| Compound | Symmetry | Method | Remark | Maximum zone-center phonon frequency (no LO-TO splitting) [cm⁻¹] |
|---|---|---|---|---|
| PtLa14Ba21S44 | #1 | ML-r2SCAN+rVV10 | without LO-TO splitting | 300 |